However they are worded, all statements below give machine-learned estimates of the named method's results, not calculations or measurements. Some random noise has been added.

Our ML-estimated r2SCAN estimate of the interface segregation energy (lowest-energy interface site minus semiconductor bulk site) for interstitial Mn at the interface that SiGe(110) forms with Pb (remark: an idealized interface) is -1.1 eV.
For the interfacial segregation energy (energy at the preferred interface site, taking the semiconductor interior as zero) of one Nb atom in an interstitial position at the interface of Hf5Ga3 on Si(001) (remark: an idealized interface), ML-estimated r2SCAN yields -2.4 eV.
The segregation energy per dopant atom obtained with ML-estimated r2SCAN for In on a host lattice site at an interface site in the Pd2Ge/Si(111) stack (remark: an idealized interface) is -1.3 eV.
The ML-estimated r2SCAN data give the segregation energy (dopant energy at the best interface site minus that inside the semiconductor) for W at an interstitial site at the interface between Hf5Si3 and Ge(001) (remark: an idealized interface) as about -3.1 eV.
The bulk-to-interface transfer energy (dopant energy at the best interface site minus that in the semiconductor) obtained with ML-estimated r2SCAN for a single Sb atom replacing Si located at the Si(110)/FeB4 (relaxed from COD 1512396) boundary (remark: an idealized interface) is -0.9 eV.
